Estimates, from a fitted model

ML-estimated bandgap [eV]:
BiLa4SbSe9 is 0.98
Fe0.2Bi1.8O3 is 2.48
EuGe4Ru4Sn2 is 0.22
Tl2.94Rb0.06PbCl5 is 3.32
CaGa2MgO5 is 4.94
Br7Ca2Fe is 2.37
Ca3Si0.98Ge0.02O [Imma] is 0.83
In0.05Al0.95As is 2.23
Cs0.08K0.92DyH4 is 3.82
CsGeH3 is 3.07
NbAgS2O7 is 3.01
Ag14Ga4O13 is 1.81
Be3P3Y is 0.62
Ga1.75Cu0.25Se2.85 is 1.85
AgNb2ScSe6 is 0.52
As2GdO8P is 5.16